Estimates, from a fitted model

# ML-estimated E_g [eV]; ML-estimated average atomic volume [Å³]; ML-estimated Debye temperature [kelvins]; ML-estimated modulus of compression [gigapascals]; ML-estimated melting point T_m [kelvins]
NaAl(IO₃)₄: 4.39 14.7 263 32.5 751
Sr₂CdS₃: 3.12 25 272 54 1578
O₃₂H₂₂S₂CuP₆Ag₄: 3.31 10.1 331 36.4 613
Ce₀.₀₁Lu₀.₉₉PO₄: 8.74 11.5 494 173 1968
Al4GeSe7: 2.90 25 248 32.5 1271
Si₀.₀₆Ge₀.₉₄: 0.78 22 371 76 1000
NaMgZrAsO₆: 5.01 12.2 529 101 1646
KCoH₃: 1.79 12.2 353 32.5 758